Estimates, from a fitted model

# ML-estimated band-gap energy [eV]; ML-estimated enthalpy of formation from the elements [eV/atom]; ML-estimated Young's modulus [GPa]; ML-estimated Debye temperature [K]; ML-estimated high-frequency dielectric constant
Cd2ZnTeO6 3.08, -1.46, 135, 370, 4.02
Ag2W0.5Mo0.5O4 3.16, -1.29, 33.4, 179, 4.34
Rb1.6Cs0.4TiCu2S4 2.15, -1.19, 51, 254, 5.00
Cs6Ga0.92Al0.08Sb3 0.87, -0.59, 16.5, 112, 7.2
NaSc6FeSe2S9 1.38, -1.86, 77, 339, 6.7
F4SnZn 4.82, -2.43, 50, 266, 2.86
La0.92Y0.08AlO3 5.90, -3.73, 272, 570, 4.35
lithium chlorate (LiClO3) 8.09, -0.78, 38.6, 352, 2.49
Zn2IN0.8O0.2 2.81, -0.58, 68, 243, 4.85
TaAg3Se4 2.26, -0.45, 25.5, 141, 5.3
Ba3Tm0.4Er1.6P4S16 3.25, -1.37, 44.1, 244, 4.87
Ga1.75Co0.25O3 3.68, -2.14, 217, 555, 3.72
TiWO5 3.00, -2.60, 104, 357, 4.32
BAs0.99N0.01 1.71, -0.15, 282, 658, 9.1
Li1.7Ag0.3In2SiS6 3.20, -0.96, 46.5, 274, 4.86
KSi3P3 2.02, -0.44, 54, 350, 7.5
sodium hexabromorhenate (Na2ReBr6) 1.96, -1.06, 17.3, 133, 3.67
SbSeCl0.5Br0.5 1.86, -0.50, 27.7, 155, 8.6
NaY(Se2S5)2 2.01, -0.48, 21.7, 192, 5.4
Pnn2 Na2SiTe0.8Bi0.2O6 3.38, -2.11, 94, 442, 2.79
Hf0.08Zr0.92O2 5.26, -3.82, 244, 562, 4.82
Rb9Sb13Se24 1.44, -0.63, 24.9, 149, 7.8
K2Pr2Ir2P2O13 1.45, -2.45, 105, 357, 4.00
P21/c Sr2CaCrO6 1.59, -2.76, 123, 433, 4.68
Zn1.76Cd1.24P2 1.03, -0.29, 78, 270, 13.0
SnIrS4 1.40, -0.52, 91, 262, 9.5
ZrAg18P3Br3O17 2.26, -1.09, 46.7, 206, 4.54
Al0.09Ga0.91P 2.28, -0.54, 133, 443, 8.9
RhI2.7F0.3 1.17, -0.45, 31.2, 137, 7.7
RbCuTe3P 1.06, -0.38, 26.4, 148, 7.7
Rb4Zr0.6Hf2.4S14 2.45, -1.32, 36.2, 212, 4.67
Cu1.785Ag0.315Zn1.02Ge0.77Si0.2S4 2.30, -0.58, 87, 332, 6.6